# Surrogate-model predictions for materials that may not exist (not first-principles results)

1. Pb(001)/spinel-structured MgAl2O4(001): ML-r²SCAN+rVV10 with HSE06 band edges barrier height Φ_Bn 3.19 eV
2. Cd(0001)/X2 oxyorthosilicate-structured Y2SiO5(−111): ML-r²SCAN+rVV10 with HSE06 band edges barrier height Φ_Bn 2.81 eV
3. Pd(001)/rock salt-structured MgO(110): ML-r²SCAN+rVV10 with HSE06 band edges barrier height Φ_Bn 3.63 eV
4. Ti(0001)/monoclinic tungsten trioxide-structured WO3(010): ML-r²SCAN+rVV10 with HSE06 band edges barrier height Φ_Bn -0.03 eV